Compound & Space group & Functional & ε$_2$^inter(0.5 eV) \\
\hline
Ag5Zn5Ga2 & R-3m & ML-DFT (r2SCAN) & 115 \\